Output of a DFT surrogate for possibly hypothetical materials.

ML-r²SCAN+U+rVV10 shifted to the HSE06 gap gives ordered Fr3RbNa1.5Li0.5Ti2H12 (space group P-1) a long-wavelength Δn of 0.046.

ML-r²SCAN+rVV10 shifted to the HSE06 gap gives C24H22F2CoN6O2 (space group P-1) a long-wavelength Δn of 0.248.

ML-r²SCAN shifted to the HSE06 gap predicts that Zn3CrP4 (space group Pmn21) has a long-wavelength Δn of 0.115.

ML-r²SCAN+rVV10 shifted to the HSE06 gap predicts that LiNpCl6 (space group C2/m) has a long-wavelength Δn of 0.063.

ML-r²SCAN shifted to the HSE06 gap predicts that Lu7Y5Nb4O28 (space group Pm) has a long-wavelength Δn of 0.053.

ML-r²SCAN+rVV10 shifted to the HSE06 gap gives C9H11Bi3O3S2 (space group P-1) a long-wavelength Δn of 0.245.

ML-r²SCAN shifted to the HSE06 gap predicts that SbMgF7 (space group P2_1) has a long-wavelength Δn of 0.0112.

ML-r²SCAN shifted to the HSE06 gap + spin-orbit coupling gives Rb2UO2Se2 (space group C2/m) a long-wavelength Δn of 0.42.

ML-r²SCAN shifted to the HSE06 gap + spin-orbit coupling gives CuAsOSe (space group R3m) a long-wavelength Δn of 0.41.

ML-r²SCAN shifted to the HSE06 gap predicts that Sr2RaOsO6 (space group P21/c) has a long-wavelength Δn of 0.252.

ML-r²SCAN+rVV10 shifted to the HSE06 gap gives LaS2 (space group P2_1/c) a long-wavelength Δn of 0.31.

ML-r²SCAN+rVV10 shifted to the HSE06 gap predicts that K2NaFe3Br12 (space group R-3) has a long-wavelength Δn of 0.0104.

ML-r²SCAN shifted to the HSE06 gap predicts that Ra2AcRuO6 (space group C2/m) has a long-wavelength Δn of 0.0194.

ML-r²SCAN shifted to the HSE06 gap predicts that KBeSb (space group P-6m2) has a long-wavelength Δn of 0.57.

ML-r²SCAN shifted to the HSE06 gap gives MgRuF6 (space group P-31c) a long-wavelength Δn of 0.0225.

ML-r²SCAN shifted to the HSE06 gap gives Sb4O4(SO4)(OH)2 (space group Pca2_1) a long-wavelength Δn of 0.056.

ML-r²SCAN shifted to the HSE06 gap gives Ti2ZrN4 (space group Cmcm) a long-wavelength Δn of 0.32.

ML-r²SCAN+rVV10 shifted to the HSE06 gap gives C8H11FN6O7 (space group Cc) a long-wavelength Δn of 0.33.

ML-r²SCAN shifted to the HSE06 gap gives Mg2AlTaO6 (space group I4mm) a long-wavelength Δn of 0.028.

ML-r²SCAN+rVV10 shifted to the HSE06 gap gives Mo4H8CuF2N2O2 (space group P21/c) a long-wavelength Δn of 0.213.

ML-r²SCAN+rVV10 shifted to the HSE06 gap predicts that MnCu3As2SeS6 (space group C2) has a long-wavelength Δn of 0.31.

ML-r²SCAN shifted to the HSE06 gap predicts that Mg2ZnCo2Se6 (space group Pnma) has a long-wavelength Δn of 0.202.

ML-r²SCAN+rVV10 shifted to the HSE06 gap gives PtGeS3 (space group C2/m) a long-wavelength Δn of 0.30.

ML-r²SCAN+rVV10 shifted to the HSE06 gap predicts that Tl2PuS3 (space group P2_1/m) has a long-wavelength Δn of 0.235.